Rough figures, taken from calculations and perturbed at random

{"formula": "monoclinic HfO2", "sg": "P2_1/c", "case": "Ta-C pair (Ta_{Hf}–C_{O})", "xc": "approximate DFT-HSE06", "remark": "the host may rearrange around C_O–Ta_Hf(+5); C_O–Ta_Hf(+5) may not be converged", "pairing energy for (C_{O}-Ta_{Hf})[5+] formed from C_{O}[4+] + Ta_{Hf}[1+] (> 0 is attractive) [eV]": -0.94}